* rhodium ditelluride/MoSSe monolayer (Se side down) junction: ML-r2SCAN+rVV10 with HSE06 band edges (remark: this method failed a lab check) Ec − EF at the interface 1.19 eV
* AlGa3N4 (Pm), N on the Ga site: ML-HSE06 hybrid DFT (remark: further charges may be stable) E(+/0) - E_VBM 2.01 eV
* InTi4 (Imma), (101) facet: ML-GGA-PBEsol surface energy σ 1.91 J/m2
* a-SiO2/(Sn,Gd)Ox/a-HfO2 (Sn:Gd = 50:50 in the interlayer): ML-r2SCAN meta-GGA (remark: a learned potential made the glass; this method failed a lab check; the HfO2 is largely crystalline) gate threshold voltage shift -0.230 V
* MgAl4ZnGe2As8 (I-4): ML-r2SCAN+rVV10 average linear thermal expansion coefficient at room temperature 5.2 10⁻⁶/K
* cubic KHgF3(100) on hexagonal Ca5P3O12F(11-20): ML-r2SCAN+rVV10 with HSE06 band edges ΔEv (KHgF3 relative to Ca5P3O12F) 0.66 eV
* Te5S7 (R-3): ML-r2SCAN meta-GGA conduction-band effective mass 0.91 m0
* tetragonal dimolybdenum nitride (001)/hexagonal Ti2AlC(0001): ML-r2SCAN+rVV10 (remark: this method failed a lab check) separation work 4.29 J/m2
* rhenium(0001)/antifluorite-type sodium oxide (111): ML-r2SCAN+rVV10 with HSE06 band edges Ec − EF at the interface 2.60 eV
* orthorhombic Cs2Se3(010)/monoclinic tantalum oxynitride (11-1): ML-r2SCAN+rVV10 (remark: this method failed a lab check) separation work 0.47 J/m2
* Sc3In/zinc oxide (000-1): ML-r2SCAN with HSE06 band edges (remark: this method failed a lab check) Ec − EF at the interface -0.16 eV
* GaZr4N3 (Cmcm): ML-r2SCAN meta-GGA shear elastic modulus 122 GPa